Neural-network predictions for known or invented materials (not calculations):

hexagonal Mo<sub>3</sub>MnIr<sub>12</sub> (P-6m2, No. 187) by ML-r2SCAN → G 187 GPa
Er2B4C (Immm) by ML-r2SCAN → G 143 GPa
Ta3Al2 (P4132) by ML-r2SCAN → G 105 GPa
orthorhombic Mn<sub>4</sub>Ni<sub>5</sub>Pt<sub>3</sub> (Fmmm, No. 69) by ML-r2SCAN → G 85 GPa
monoclinic C<sub>6</sub>H<sub>5</sub>Cl<sub>2</sub>NO (P2<sub>1</sub>/c, No. 14) by ML-r2SCAN+rVV10 → G 6.2 GPa
ScOF (P-1) by ML-r2SCAN+rVV10 → G 60 GPa
hexagonal SrZr(BO<sub>3</sub>)<sub>2</sub> (P6<sub>3</sub>/m, No. 176) by ML-r2SCAN+U → G 42.6 GPa
orthorhombic CsZnSn<sub>10</sub>Te<sub>13</sub> (Immm, No. 71) by ML-r2SCAN+rVV10 → G 19.9 GPa
orthorhombic Yb<sub>3</sub>Sc<sub>3</sub>Mn<sub>2</sub>GaNi<sub>15</sub> (Cmmm, No. 65) by ML-r2SCAN → G 63 GPa
tetragonal Zr<sub>4</sub>Sb<sub>2</sub>O (I4/mmm, No. 139) by ML-r2SCAN → G 41.6 GPa
tetragonal NaLiWO<sub>4</sub> (I-4, No. 82) by ML-r2SCAN → G 13.5 GPa
monoclinic Y<sub>5</sub>Sn<sub>4</sub>Se<sub>14</sub> (C2, No. 5) by ML-r2SCAN+rVV10 → G 17.2 GPa
tetragonal Ti<sub>5</sub>MoFe<sub>4</sub> (P4/mmm, No. 123) by ML-r2SCAN → G 94 GPa
tetragonal MgNiAuZn (I-4m2, No. 119) by ML-r2SCAN → G 38.6 GPa
CaYSc4O8 (Pmn21) by ML-r2SCAN → G 93 GPa
orthorhombic Ba<sub>2</sub>Tl<sub>7</sub>Sn<sub>8</sub>Bi<sub>9</sub> (Pmmn, No. 59) by ML-r2SCAN+rVV10 → G 13.6 GPa